Approximate values: calculated results with some random noise added.

The approximate HSE number for the metastable trap depth Ec − Et (−/0) of the F_O–Y_Hf pair in ferroelectric orthorhombic hafnium oxide is about 0.10 eV.
Based on approximate r²SCAN, the trap level Et − Ev (−/0) for Be on Al's site next to Hf on Al's site in wurtzite AlN (P63mc) is estimated at 4.5 eV.
For substitutional Sn on the Ge site at the GaAs/Ge(110) interface (at a coverage of 1.46 × 10¹⁴ atoms cm⁻²), approximate r²SCAN gives the E_seg (from bulk Ge) as -0.1 eV.
The table lists the approximate HSE pairing energy for Fermi level at the host's own trapped hole's level (positive if bound) for the V_O–V_Ti pair in antiferrodistortive strontium titanate (remark: sensitive to the host's soft mode; the perfect host can distort, which the reference lacks; the host may rearrange around v_O–v_Ti(+2); a lower state of v_O–v_Ti(+2) may be missing; the host may rearrange around v_Ti(0); v_Ti can rearrange into a lower defect) as about 0.56 eV.
At the approximate r²SCAN level, the partition energy in In0.25Ga0.75As relative to GaAs for cadmium substituted for gallium or indium at the interface between In0.25Ga0.75As and the GaAs(001) substrate (at a coverage of 1.56 × 10¹⁴ atoms cm⁻²) is about -0.21 eV.
Density functional theory with approximate HSE puts the Em in the (0 0 1) plane for interstitial palladium diffusion in rhombohedral yttrium oxyfluoride (R-3m, q=+2) (remark: In r2SCAN the search met a form with two or more host atoms on other elements' sites, 2.6 eV under the path's top; The r2SCAN search in 96 sites also met a path whose top is at only about 2.2 eV) at 3.0 eV.
Note that the approximate r²SCAN+rVV10 with HSE06 band edges valence band lineup (Ga7Te10 measured from BeS) for BeS(110) with a Ga7Te10(01-12) overlayer is about 1.51 eV.
Based on approximate PBE0, the trap level Et − Ev (−/0) for Al_Si in hafnium silicate (HfSiO4) (I41/amd) is estimated at about 1.30 eV.
With exchange and correlation described by approximate HSE, the Em along [0 0 1] for interstitial ruthenium diffusion in rutile titanium dioxide (P42/mnm, q=+2) (remark: The test that the top is a first-order saddle didn't settle) is 3.02 eV.
Next is substitutional C on Ge or Si sites at the Ge/Si(001) interface (at a coverage of 1.69 × 10¹⁴ atoms cm⁻²), where approximate r²SCAN puts the E_seg (from bulk Si) at -0.08 eV.
The approximate r²SCAN+rVV10 functional places the work per unit area to separate the interface into two free surfaces for the CaCO3(0001)/HfSe2(0001) interface at about 0.5 J/m^2.
We report the approximate HSE impurity segregation energy (interface minus bulk AlN) for manganese substituted for aluminum or gallium at the interface between AlN and the GaN(0001) substrate (at a coverage of 2.85 × 10¹⁴ atoms cm⁻²) (remark: a nearly equal site gives another shift) as 0.07 eV.
Question: For Ca on Al's site next to Si on Al's site in α-Al2O3 (R-3c), what is the pairing energy for Ca_Al (q = -1) + Si_Al (q = -1) → (Ca_Al–Si_Al) (q = -2) (positive if bound) in approximate r²SCAN? Answer: about 0.06 eV.
For the conduction band lineup (BaSi2O5 measured from ZnS) for cubic ZnS(111)A with a BaSi2O5(100) overlayer, the approximate r²SCAN+rVV10 with HSE06 band edges value is about 1.78 eV.
